Surrogate-model predictions (not simulated directly).

Al₂CaTe₃S (R3m), Al vacancy migration, ion charge: 1, path: the easiest by ML-HSE06 on a learned potential's paths => barrier height for migration 0.81 eV
amorphous Sb97Y3 oxynitride with 19% N by ML-r²SCAN (remark: a learned potential made the glass) => energy of formation -1.46 eV per atom
Nb4SnZn (Pma2) by ML-r²SCAN => bulk modulus K 164 GPa
Ru₂Sc₂Gd₃ (C2/c) by ML-r²SCAN => estimated band gap 0.00 eV